Estimates for ideal, clean interfaces

formula & theory & work of separation [J/m²] \\
\hline
PbFCl-type LaSF(001) deposited on tetragonal Ba$_3$In$_2$O$_6$(001) & estimated r2SCAN+rVV10 & 1.12 \\